Properties predicted by machine learning:

| Formula | Symmetry | Functional | Remark | Result |
|---|---|---|---|---|
| AlGaP (81.25% Al)/AlAs heterostructure, coherently strained to (110)-oriented GaP | - | ML-HSE06 + SOC | this method failed a lab check | E_c(AlAs) - E_c(Al0.8125Ga0.1875P) -0.16 eV |
| Nd2SmTaN4 | C2/c | ML-DFT (PBEsol) | - | shear modulus μ 116 GPa |
| trigonal ZrNp2Mo3N4 | #164 | ML-DFT (r2SCAN) | - | shear modulus μ 121 GPa |
| orthorhombic MgCr2N3 | #44 | ML-DFT (PBEsol) | - | estimated E_g 0.00 eV |